Estimates for ideal, clean interfaces

crystal, method, remark, ideal work of separation [J/m^2]
Ca (001) deposited on C-ended antiperovskite-type Ti3AlC (111), ML-estimated r2SCAN+rVV10, "this method has passed no lab check, and failed one on pairs that react", 2.32
SrSn (001) on top of OsP2 (001), ML-estimated r2SCAN+rVV10, this method failed a lab check: work of separation, 1.84
AuSn (10-11) on top of BaAgP (10-10), ML-estimated r2SCAN+rVV10, this method failed a lab check: work of separation, 1.06
Y2C (10-14) on top of Pd4Se (001), ML-estimated r2SCAN+rVV10, -, 3.94
CaSO4 (100) on top of CuNbO3 (110), ML-estimated r2SCAN+rVV10, -, 0.91
tetragonal YSi2 (001) on top of SrHg (100), ML-estimated r2SCAN+rVV10, -, 1.96
P63/mmc Dy(10-11) on Pm-3m CoAl(110), ML-estimated r2SCAN+rVV10, -, 3.17
Ru7B3 (0001) on top of ZrS2 (0001), ML-estimated r2SCAN+rVV10, this method failed a lab check: work of separation, 2.12
Pb (111) deposited on Si-ended A15-type Mo3Si (110), ML-estimated r2SCAN+rVV10, "this method has passed no lab check, and failed one on pairs that react", 1.28
Pnma Pt3Ge2(001) on P-3m1 ZrS2(0001), ML-estimated r2SCAN+rVV10, this method failed a lab check: work of separation, 0.37
Pnma SrCO3(001) on Pnna BiNbO4(010), ML-estimated r2SCAN+rVV10, -, 1.33
Fm-3m Li2O(111) on Pnma LaFeO3(110), ML-estimated r2SCAN+rVV10, -, 0.92